Estimated by a model fitted to DFT

According to ML-estimated r2SCAN+rVV10, hexagonal titanium(0001) deposited on monoclinic arsenic telluride (100) (remark: this method failed a lab check: work of separation) has an interfacial work of separation of 3.3 J/m2. At the ML-estimated r2SCAN+rVV10 level, CuAu(101) on Nb-ended Nb2AlC(0001) (211 MAX structure) (remark: this method has passed no lab check, and failed one on pairs that react) shows an interfacial work of separation of 4 J/m2. At the ML-estimated r2SCAN+rVV10 level, hexagonal chromium antimonide (10-10) deposited on D03 triiron silicide (110) shows an interfacial work of separation of 2.8 J/m2. According to ML-estimated r2SCAN+rVV10, MgCu2-type ZrW2(100) deposited on monoclinic niobium diantimonide (10-1) has an interfacial work of separation of 2.9 J/m2. According to ML-estimated r2SCAN+rVV10, I4/m Nb5Te4(110) on P42/mnm IrO2(110) has an interfacial work of separation of 1.9 J/m2. At the ML-estimated r2SCAN+rVV10 level, cubic ZrRh3(110) deposited on cubic TiW(110) [bcc (110)] shows an interfacial work of separation of 5.3 J/m2. At the ML-estimated r2SCAN+rVV10 level, hexagonal beryllium oxide (10-10) deposited on orthorhombic calcium bromide (100) shows an interfacial work of separation of 0.6 J/m2. At the ML-estimated r2SCAN+rVV10 level, cubic zinc telluride (110) deposited on cubic Cu3VS4(110) shows an interfacial work of separation of 0.6 J/m2. According to ML-estimated r2SCAN+rVV10, hexagonal beryllium(0001) deposited on chalcopyrite silver indium telluride (110) (remark: this method failed a lab check: work of separation) has an interfacial work of separation of 0.8 J/m2. According to ML-estimated r2SCAN+rVV10, hexagonal ruthenium(10-10) deposited on orthorhombic Pd7Se4(010) has an interfacial work of separation of 3.3 J/m2. At the ML-estimated r2SCAN+rVV10 level, P6/mmm AlB2(10-11) on I-42d CuBS2(101) (remark: this method failed a lab check: work of separation) shows an interfacial work of separation of 1.5 J/m2. At the ML-estimated r2SCAN+rVV10 level, chalcopyrite magnesium germanium arsenide (001) deposited on cubic lead selenide (100) shows an interfacial work of separation of 0.6 J/m2. According to ML-estimated r2SCAN+rVV10, tetragonal Si3Ge(112) [diamond structure (110)] deposited on cubic YNiBi(110) has an interfacial work of separation of 2 J/m2. At the ML-estimated r2SCAN+rVV10 level, monoclinic lanthanum tantalate (100) deposited on cubic lead selenide (110) shows an interfacial work of separation of 0.6 J/m2. At the ML-estimated r2SCAN+rVV10 level, CsCl-type TbMg(110) deposited on orthorhombic BaAu2P4(001) (remark: this method failed a lab check: work of separation) shows an interfacial work of separation of 2.4 J/m2. According to ML-estimated r2SCAN+rVV10, tetragonal zinc germanium phosphide (100) deposited on tetragonal zinc thiogallate (100) has an interfacial work of separation of 1.7 J/m2. At the ML-estimated r2SCAN+rVV10 level, cubic LaRh2(111) deposited on orthorhombic OsAs2(010) (remark: this method failed a lab check: work of separation) shows an interfacial work of separation of 2.5 J/m2. According to ML-estimated r2SCAN+rVV10, cubic Ba3SnO(100) deposited on Cu3Au-type NbIr3(100) has an interfacial work of separation of 2.8 J/m2. At the ML-estimated r2SCAN+rVV10 level, tetragonal tantalum phosphide (103) deposited on trigonal platinum diselenide (0001) shows an interfacial work of separation of 0.5 J/m2. According to ML-estimated r2SCAN+rVV10, the titanium(0001)/aluminum nitride (11−20) interface (remark: this method failed its lab check) has an interfacial work of separation of 3 J/m2. According to ML-estimated r2SCAN+rVV10, tetragonal NiSi3P4(100) deposited on rhombohedral calcium carbonate (10-14) has an interfacial work of separation of 0.3 J/m2. According to ML-estimated r2SCAN+rVV10, chalcopyrite CaGeN2(110) deposited on tetragonal bismuth oxytelluride (101) has an interfacial work of separation of 0.8 J/m2. According to ML-estimated r2SCAN+rVV10, the bismuth(0001)/BaO-terminated barium stannate (001) interface (remark: this method failed a lab check: a work of adhesion's change between two substrates) has an interfacial work of separation of 0.4 J/m2. According to ML-estimated r2SCAN+rVV10, cubic copper(I) iodide (110) deposited on monoclinic arsenic telluride (201) has an interfacial work of separation of 0.2 J/m2.